# Learned estimates of DFT results for materials that may not exist (not first-principles results)

[ML-r²SCAN+rVV10] cesium tetrabromogallate in R3c, (11-20) facet, from the bulk band edges: ionization potential = 7.3 eV
[ML-r²SCAN+U] Sr2FeF7 in P21/c, (011) facet, from the bulk band edges: ionization potential = 8.3 eV
[ML-r²SCAN+rVV10] Li2Mo3S4 in R-3, (21-31) facet, from the bulk band edges: ionization potential = 4.9 eV
[ML-r²SCAN+rVV10] CsBrF in I4/mmm, (101) facet, from the bulk band edges: ionization potential = 5.9 eV
[ML-r2SCAN meta-GGA] ordered Sr0.75Ca0.25O in I4/mmm, (114) facet, from the bulk band edges: ionization potential = 3.9 eV
[ML-r²SCAN+rVV10] SrSnSe3 in Pnma, (001) surface, from the bulk band edges: ionization potential = 6.1 eV
[ML-r2SCAN meta-GGA] Cu2ZnPbS4 in Pmn21, (120) surface, from the bulk band edges: ionization potential = 5.1 eV
[ML-r2SCAN meta-GGA] Mg4Ga6SnO15 in P-1, (001) facet, from the bulk band edges: ionization potential = 7.3 eV
[ML-r2SCAN meta-GGA] GaTlP2 in I-42d, (110) surface, from the bulk band edges: ionization potential = 5.1 eV
[ML-HSE06 hybrid DFT] C16H16ClNO3 in P21, (10-1) facet, from the bulk band edges: ionization potential = 6.1 eV
[ML-HSE06 hybrid DFT] Au2SiS3 in Pnnm, (010) facet, from the bulk band edges: ionization potential = 6.2 eV
[ML-HSE06 hybrid DFT] CaCd2As2 in P-3m1, (10-11) facet, from the bulk band edges: ionization potential = 4.1 eV
[ML-r²SCAN+rVV10] Ag3SbTe3 in Pnma, (100) facet, from the bulk band edges: ionization potential = 5.0 eV
[ML-HSE06 hybrid DFT] Ag2ZnSiTe3S in Cm, (100) facet, from the bulk band edges: ionization potential = 5.0 eV
[ML-r2SCAN meta-GGA] La3Mo4O16F in P-1, (01-1) facet, from the bulk band edges: ionization potential = 7.9 eV
[ML-HSE06 hybrid DFT] MgSnO3 in R-3, (0001) surface, from the bulk band edges: ionization potential = 7.0 eV